Estimated by a model fitted to DFT

Fm-3m ErAs(100) on Fm-3m ErSb(100) / ML-r2SCAN+rVV10 / ideal work of separation (W_sep): 0.92 J/m²